ML-r²SCAN predicts that Si(110) with a Sc5Sn3 overlayer, with interfacial Cl has an interfacial energy of -0.44 J m⁻².
ML-r²SCAN predicts that diamond(111) with a VAu2 overlayer has an interfacial energy of 3.30 J m⁻².
ML-r²SCAN predicts that c-BN(001) with a LaGe overlayer has an interfacial energy of 2.93 J m⁻².
ML-r²SCAN predicts that ScRu on 3C-SiC(110) has an interfacial energy of 1.11 J m⁻².
ML-r²SCAN gives SiGe(100) with a Be overlayer an interfacial energy of 1.65 J m⁻².
ML-r²SCAN gives AlSb(001) with a Ni4B3 overlayer an interfacial energy of 0.91 J m⁻².
ML-r²SCAN predicts that InP(110) with a Cr3Ga overlayer has an interfacial energy of 1.41 J m⁻².
ML-r²SCAN gives NbH2 on AlGaAs2(110) an interfacial energy of 1.09 J m⁻².
ML-r²SCAN gives AlN(000-1) with a PdPb2 overlayer an interfacial energy of 2.01 J m⁻².
ML-r²SCAN predicts that 4H-SiC(000-1) with an YCu5 overlayer has an interfacial energy of 1.34 J m⁻².
ML-r²SCAN gives AlGaN2(0001) with a Zr3Si2 overlayer an interfacial energy of 0.16 J m⁻².
ML-r²SCAN predicts that Rh3Te2 on InAlAs2(001) has an interfacial energy of 0.45 J m⁻².
ML-r²SCAN predicts that Sc3RuC4 on InAlP2(001) has an interfacial energy of -0.47 J m⁻².
ML-r²SCAN gives ZnS(001) with a Pd2B overlayer an interfacial energy of 1.01 J m⁻².
ML-r²SCAN gives H-terminated diamond(100) with a MoAl5 overlayer an interfacial energy of 1.73 J m⁻².
ML-r²SCAN gives RhO2 on GaP(110) an interfacial energy of -3.49 J m⁻².
ML-r²SCAN predicts that AlGaN2(000-1) with a Mo3Si overlayer has an interfacial energy of 1.69 J m⁻².
ML-r²SCAN gives InGaAs2(001) with a ScGa3 overlayer an interfacial energy of 0.25 J m⁻².
ML-r²SCAN gives α-Ga2O3(0001) with a Ca overlayer an interfacial energy of -6.35 J m⁻².
ML-r²SCAN gives 3C-SiC(100) with a Sc3CoC4 overlayer an interfacial energy of 1.66 J m⁻².
ML-r²SCAN predicts that WP2 on Ge(001) has an interfacial energy of 1.46 J m⁻².
ML-r²SCAN gives BAs(110) with a CuS overlayer an interfacial energy of 0.87 J m⁻².
ML-r²SCAN predicts that InP(110) with a TiGe2 overlayer has an interfacial energy of 0.91 J m⁻².
ML-r²SCAN gives ZnO(000-1) with a TiC overlayer an interfacial energy of -3.49 J m⁻².